Estimates for ideal, clean interfaces

{"formula": "Fm-3m La(100) on Pm-3m Sr3SnO(100)", "xc": "ML-estimated r2SCAN+rVV10", "work of separation [J/m²]": 1.7}
{"formula": "film of Mo₂B(001) on KCl(100)", "xc": "ML-estimated r2SCAN+rVV10", "remark": "this method failed a lab check: work of separation", "work of separation [J/m²]": 0.5}
{"formula": "Ca(001) on top of YF₃(010)", "xc": "ML-estimated r2SCAN+rVV10", "remark": "this method failed a lab check: a work of adhesion's change between two substrates", "work of separation [J/m²]": 0.7}
{"formula": "film of K₂SnCl₆(100) on BaS₃(100)", "xc": "ML-estimated r2SCAN+rVV10", "work of separation [J/m²]": 0.4}
{"formula": "film of Ir(100) on CoSn(101̄0)", "xc": "ML-estimated r2SCAN+rVV10", "work of separation [J/m²]": 4.7}
{"formula": "film of CsAu(110) on LuNiSb(110)", "xc": "ML-estimated r2SCAN+rVV10", "work of separation [J/m²]": 1.3}
{"formula": "film of LaCd(110) on orthorhombic CsPbBr₃(010)", "xc": "ML-estimated r2SCAN+rVV10", "remark": "this method failed a lab check: work of separation", "work of separation [J/m²]": 1.3}
{"formula": "I4/mmm Pt2Si(100) on R-3 CaSnF6(01-12)", "xc": "ML-estimated r2SCAN+rVV10", "remark": "this method failed a lab check: work of separation", "work of separation [J/m²]": 0.5}
{"formula": "I4/mcm Ta2B(101) on I4/mmm TiAl3(001)", "xc": "ML-estimated r2SCAN+rVV10", "work of separation [J/m²]": 4.2}
{"formula": "film of Sc₂Se₃(001) on InAs(110)", "xc": "ML-estimated r2SCAN+rVV10", "work of separation [J/m²]": 0.5}
{"formula": "Pm-3m KZnF3(100) on Fm-3m PbTe(100)", "xc": "ML-estimated r2SCAN+rVV10", "work of separation [J/m²]": 0.5}
{"formula": "film of WB(112) on MnPd(001)", "xc": "ML-estimated r2SCAN+rVV10", "work of separation [J/m²]": 4.1}
{"formula": "film of MnGa(001) on ScN(100)", "xc": "ML-estimated r2SCAN+rVV10", "remark": "this method failed a lab check: work of separation", "work of separation [J/m²]": 2.1}
{"formula": "film of LaPt₂(111) on BaNiO₃(101̄0)", "xc": "ML-estimated r2SCAN+rVV10", "remark": "this method failed a lab check: work of separation", "work of separation [J/m²]": 3}
{"formula": "P42/mnm MgH2(100) on Imma Zn2SnO4(001) [spinel (100)]", "xc": "ML-estimated r2SCAN+rVV10", "work of separation [J/m²]": 1.8}
{"formula": "film of AuSn(0001) on CdP₂(100)", "xc": "ML-estimated r2SCAN+rVV10", "remark": "this method failed a lab check: work of separation", "work of separation [J/m²]": 1.2}